Surrogate-model predictions

## LiTaO3 (R3c), mobile interstitial Ru, q = +1, rhombohedral
estimated r2SCAN results
diffusion barrier: 1.92 eV

## rhombohedral YOF, interstitial Re atoms, q = 0
ML-predicted r2SCAN results
migration barrier: 1.8 eV

## diamond, +3 state of Co interstitial
surrogate r2SCAN results
migration barrier: 1.97 eV

## ZrO2 (P42/nmc), +3 state of interstitial Ni atoms, tetragonal
ML-predicted r2SCAN results
kinetic barrier to long-range diffusion: 2.24 eV

## Sc2O3 (Ia-3), interstitially diffusing Br in charge state -1, bixbyite
ML-r2SCAN results
migration barrier: 1.67 eV

## HfO2, interstitial Br [+3], monoclinic
ML-estimated HSE06 results
rate-limiting migration barrier: 2.34 eV

## ZnTe, +1 state of mobile interstitial Hf, zinc-blende
estimated r2SCAN results
energy barrier for diffusion (excluding formation): 1.62 eV

## SiC (F-43m), Co migration by the interstitial mechanism, 3C, charge +2
surrogate HSE06 results
migration barrier: 2.52 eV

## zinc-blende GaP, Ge_i^0
surrogate HSE06 results
migration energy: 0.73 eV

## HfSiO4, P on the O site paired with a O vacancy in charge state -1, zircon-type
estimated HSE06 results
rate-limiting migration barrier: 4.19 eV

## Nb, B_Nb-V_Nb pair, bcc
ML-estimated r2SCAN results
migration barrier: 1.17 eV

## Si (Fd-3m), 0 state of vacancy-assisted Au on Si sites (with V_Si), diamond-cubic
ML-HSE06 results
migration barrier: 1.19 eV